Estimates for ideal, clean interfaces

ML-r²SCAN+rVV10 run on TiSi2(010) [Cmcm]/cubic CoAl2O4(100) (remark: this method failed a lab check: work of separation) finished: work of separation W_sep = 2.27 J/m²
ML-r²SCAN+rVV10 run on tetragonal Nb4N5(100)/hexagonal Mg(10-10) finished: work of separation W_sep = 1.86 J/m²
ML-r²SCAN+rVV10 run on tetragonal BiOF(001)/cubic LaN(100) finished: work of separation W_sep = 1.21 J/m²
ML-r²SCAN+rVV10 run on C2/c LuNbO4(110) on Pmn21 Ag3PS4(100) finished: work of separation W_sep = 0.66 J/m²
ML-r²SCAN+rVV10 run on H-phase Ti2AlN(0001)/tetragonal AgLaOS(001) (remark: this method failed a lab check: work of separation) finished: work of separation W_sep = 2.66 J/m²
ML-r²SCAN+rVV10 run on TiSi2(021) [Cmcm]/B3 BeTe(110) (remark: this method failed a lab check: work of separation) finished: work of separation W_sep = 0.67 J/m²
ML-r²SCAN+rVV10 run on tetragonal Nb4N5(100)/monoclinic AlNbO4(001) (remark: this method failed a lab check: work of separation) finished: work of separation W_sep = 1.25 J/m²
ML-r²SCAN+rVV10 run on monoclinic ScAl3N4(010) [wurtzite (11-20)]/rhombohedral SnSb2Te4(0001) finished: work of separation W_sep = 0.48 J/m²